Estimates for ideal, clean interfaces

Within estimated r²SCAN+rVV10, Rh (111) bonded to Mo-terminated cubic perovskite-structured SrMoO3 (001) (remark: this method has passed no lab check, and failed one on pairs that react) is found to have a W_sep of 2.81 J/m2. Within estimated r²SCAN+rVV10, Pm-3m Ti3AlN(110) on Pna21 BiInO3(100) (remark: this method failed a lab check: work of separation) is found to have a W_sep of 4.14 J/m2.